Machine-learning estimates, not calculations

{"formula": "CoAl (110) (Pm-3m)/KErTe₂ (0001) (R-3m) junction", "xc": "ML-predicted r²SCAN+rVV10", "remark": "this method failed a lab check: work of separation", "work of separation [J/m²]": 0.3}
{"formula": "WC (10-10) (P-6m2)/PbClF (001) (P4/nmm) junction", "xc": "ML-predicted r²SCAN+rVV10", "remark": "this method failed a lab check: work of separation", "work of separation [J/m²]": 0.3}
{"formula": "CdF₂ (111)/TiAl (101) interface", "xc": "ML-predicted r²SCAN+rVV10", "remark": "this method failed a lab check: a work of adhesion's change between two substrates", "work of separation [J/m²]": 1.9}
{"formula": "corundum-structured In₂O₃ (11−20)/Ag (111) interface", "xc": "ML-predicted r²SCAN+rVV10", "remark": "this method failed a lab check: a work of adhesion's change between two substrates", "work of separation [J/m²]": 1.1}
{"formula": "XeF₄ (10-2) (P2₁/c)/ZnSe (100) (F-43m) junction", "xc": "ML-predicted r²SCAN+rVV10", "work of separation [J/m²]": 0.8}
{"formula": "Co (0001) (P6₃/mmc)/Nb₄O₅ (201) (P4₂/nmc) junction", "xc": "ML-predicted r²SCAN+rVV10", "work of separation [J/m²]": 2.8}
{"formula": "P21/m TiS3(001) on Pnma Sr3SiO(100)", "xc": "ML-predicted r²SCAN+rVV10", "work of separation [J/m²]": 1.3}
{"formula": "Pb₂OClF (010) (Cmme)/Cu₂ZnGeTe₄ (001) (I-4) junction", "xc": "ML-predicted r²SCAN+rVV10", "work of separation [J/m²]": 0.4}